Estimated by a model fitted to DFT

## β-DyH<sub>2</sub>(110)/cubic Ca(111) stack
surrogate r2SCAN+rVV10 results
work per unit area to separate the interface into two free surfaces: 1.04 J m-2

## Fm-3m NiSi2(111) on P63/mmc GaSe(0001)
surrogate r2SCAN+rVV10 results
remark: this method failed a lab check: work of separation
work per unit area to separate the interface into two free surfaces: 0.33 J m-2

## Fm-3m Co2MnSi(110) on Fm-3m Rb2Se(110)
surrogate r2SCAN+rVV10 results
remark: this method failed a lab check: work of separation
work per unit area to separate the interface into two free surfaces: 0.99 J m-2

## Pm-3m BaMoO3(100) on R-3m MgCN2(01-12)
surrogate r2SCAN+rVV10 results
remark: this method failed a lab check: work of separation
work per unit area to separate the interface into two free surfaces: 0.94 J m-2

## β-Ta<sub>2</sub>N(0001)/hexagonal BeO(10-10) stack
surrogate r2SCAN+rVV10 results
remark: this method failed a lab check: work of separation
work per unit area to separate the interface into two free surfaces: 1.86 J m-2

## cubic Nb<sub>3</sub>Ge(100)/cubic NiAl(110) stack
surrogate r2SCAN+rVV10 results
work per unit area to separate the interface into two free surfaces: 3.29 J m-2

## B1 HoS(100)/B2 PrHg(111) stack
surrogate r2SCAN+rVV10 results
work per unit area to separate the interface into two free surfaces: 1.25 J m-2

## hexagonal Ti(0001)/cubic RbH(110) stack
surrogate r2SCAN+rVV10 results
remark: this method failed a lab check: work of separation
work per unit area to separate the interface into two free surfaces: 1.3 J m-2

## cubic SrHg(111)/hexagonal Hf<sub>3</sub>Al<sub>3</sub>C<sub>5</sub>(0001) stack
surrogate r2SCAN+rVV10 results
work per unit area to separate the interface into two free surfaces: 1.9 J m-2

## face-centered cubic Rh(111)/hexagonal TaSi<sub>2</sub>(0001) stack
surrogate r2SCAN+rVV10 results
work per unit area to separate the interface into two free surfaces: 5.89 J m-2

## P4/mmm NbIr(110) on Cmcm La3TaO7(100)
surrogate r2SCAN+rVV10 results
remark: this method failed a lab check: work of separation
work per unit area to separate the interface into two free surfaces: 1.74 J m-2

## Ce(111)/NbN(110)
surrogate r2SCAN+rVV10 results
remark: this method has passed no lab check, and failed one on pairs that react
reversible work per unit area to separate the interface into two free surfaces: 3.59 J m-2

## Rh(001)/YAlO<sub>3</sub>(100)
surrogate r2SCAN+rVV10 results
remark: this method failed a lab check: a work of adhesion's change between two substrates
reversible work per unit area to separate the interface into two free surfaces: 1.64 J m-2

## tetragonal ZrAl<sub>3</sub>(001)/Pu2C3-type Y<sub>2</sub>C<sub>3</sub>(100) stack
surrogate r2SCAN+rVV10 results
work per unit area to separate the interface into two free surfaces: 2.34 J m-2

## cubic ZnTe(111)A/rhombohedral KLaS<sub>2</sub>(0001) stack
surrogate r2SCAN+rVV10 results
work per unit area to separate the interface into two free surfaces: 0.28 J m-2

## Fm-3m Au(111) on Pnma NiSi(001)
surrogate r2SCAN+rVV10 results
work per unit area to separate the interface into two free surfaces: 2.61 J m-2

## orthorhombic Fe<sub>3</sub>C(010)/orthorhombic Ti<sub>6</sub>Ge<sub>5</sub>(110) stack
surrogate r2SCAN+rVV10 results
work per unit area to separate the interface into two free surfaces: 4.01 J m-2

## hexagonal Hf(0001)/tetragonal SrCu<sub>2</sub>O<sub>2</sub>(100) stack
surrogate r2SCAN+rVV10 results
remark: this method failed a lab check: work of separation
work per unit area to separate the interface into two free surfaces: 2.51 J m-2

## rhombohedral KLuS<sub>2</sub>(10-14)/tetragonal InGaAs<sub>2</sub>(112) [zincblende (110)] stack
surrogate r2SCAN+rVV10 results
work per unit area to separate the interface into two free surfaces: 0.55 J m-2

## rhombohedral LaSb<sub>5</sub>O<sub>12</sub>(10-14)/orthorhombic Sr<sub>2</sub>SnS<sub>4</sub>(010) stack
surrogate r2SCAN+rVV10 results
work per unit area to separate the interface into two free surfaces: 0.88 J m-2

## orthorhombic Sr<sub>2</sub>Ta<sub>2</sub>O<sub>7</sub>(010)/hexagonal SrIn<sub>2</sub>P<sub>2</sub>(10-10) stack
surrogate r2SCAN+rVV10 results
work per unit area to separate the interface into two free surfaces: 0.61 J m-2

## orthorhombic NiGe(011)/monoclinic Ni<sub>5</sub>Ge<sub>3</sub>(110) stack
surrogate r2SCAN+rVV10 results
work per unit area to separate the interface into two free surfaces: 2.81 J m-2

## tetragonal BaSe<sub>3</sub>(100)/vacancy-ordered double perovskite Cs<sub>2</sub>ZrCl<sub>6</sub>(110) stack
surrogate r2SCAN+rVV10 results
work per unit area to separate the interface into two free surfaces: 0.2 J m-2

## tetragonal TiGa<sub>3</sub>(112)/hexagonal GaN(10-10) stack
surrogate r2SCAN+rVV10 results
remark: this method failed a lab check: work of separation
work per unit area to separate the interface into two free surfaces: 2.26 J m-2